Surrogate-model predictions

ML-HSE06 gives substitutional P on the Zn sublattice paired with Sc in place of one Zn atom in wurtzite ZnO an association energy for P_Zn(+3) + Sc_Zn(+1) → P_Zn–Sc_Zn(+4) of -1.24 eV. ML-predicted HSE06 gives a F atom at an interstitial site beside a Be atom occupying a Ce site in fluorite CeO2 a binding energy (positive if they attract) (Fermi level at mid-gap) of 0.47 eV. surrogate HSE06 predicts that a hafnium atom at an interstitial site beside tellurium replacing an oxygen atom in HfSiO4 (I41/amd) has an association energy for Te_O(-2) + Hf_i(-2) → Te_O–Hf_i(-4) of 0.5 eV. ML-HSE06 predicts that B at a site normally held by W adjacent to substitutional Na on the W site in 2H-WS2 has a binding energy (positive if they attract) (B_W(-1) + Na_W(-2) → B_W–Na_W(-3)) of 0.47 eV. ML-estimated HSE06 predicts that a complex of titanium at a hafnium site and an extra, interstitial chromium atom in HfZrO4 (Pc) (an ordered alloy) has a binding energy at E_F = mid-gap of 0.67 eV. ML-HSE06 gives interstitial N beside a Co_i interstitial in ferroelectric orthorhombic HfO2 a binding energy (positive if they attract) (between neutral defects) of 2.41 eV. estimated DFT-HSE06 gives a defect pair of a Si substitutional on Ga and vanadium in an interstitial position in zincblende GaP (F-43m) a binding energy E_b for Si_Ga^{1+} + vanadium_i^{0} ⇌ (Si_Ga-vanadium_i)^{1+} (positive if bound) of 0.22 eV. surrogate HSE06 gives a V_Al vacancy beside Te on the O site in α-Al2O3 a pair binding energy (Te_O(+1) + v_Al(-3) → Te_O–v_Al(-2)) of 3.22 eV.